Estimates, from a fitted model

For each compound: ML-estimated thermal conductivity [W/(m K)]; ML-estimated Debye temperature θ_D [K]; ML-estimated Young's modulus [GPa]; ML-estimated bulk modulus B [gigapascals]; ML-estimated formation enthalpy [eV/atom]
NdAgO₂: 4.73 255 78 100 -2.4
SrIn₂GeS₆ (No. 146): 0.89 243 51 39 -1.0
Li₆EuB₃O₉: 4.44 529 106 80 -2.7
KY(MoO₄)₂: 3.06 321 67 61 -2.5
Ca₃.₆Er₀.₄Bi₃: 0.87 185 55 42 -1.0
Cd₂P₃I₀.₉₇Br₀.₀₃: 1.53 226 59 49 -0.32
Gd₀.₇₅Y₀.₂₅F₃: 2.90 360 113 90 -4.4
Ge₂.₇Zn₀.₃H₃.₇₁O₀.₂₂: 2.53 265 31.4 20 0.05
SiAs₁.₀₄P₀.₉₆O₇ (No. 173): 6.3 601 159 80 -2.3
BHO6Si2: 4.56 627 116 55 -2.7
LiHoSF₁₀: 1.17 258 31.4 28 -2.9
LiCdSb (No. 216): 3.28 242 59 42 -0.44
Mg3InSb3: 1.92 214 46.0 37 -0.34
SrGa₂GeO₆: 2.99 457 144 110 -2.4
AgBiO₂ (No. 62): 1.49 190 53 58 -0.8
Ca1.004Y0.02Mg0.982Fe0.011P0.003C1.98O6: 6.1 577 118 100 -2.4
NiAg₂GeTe₄: 0.72 158 37.6 41 -0.13
Sb₂MoS₃: 2.59 237 56 41 -0.46
Mn3Ge2Te6: 1.60 156 36.4 28 -0.34
SiO₀.₈Cu₁.₂ (No. 96): 3.13 404 122 90 -0.77
CuCr₁.₆₅Sn₀.₃₅S₄: 1.78 327 94 90 -0.76
Cs₃RuBrF₁₀: 0.67 144 16.9 14 -2.3
MnNbSe3: 2.85 217 73 54 -0.9
Bi₂Se₂.₈₅S₀.₁₅ (No. 166): 0.89 178 50.0 41 -0.29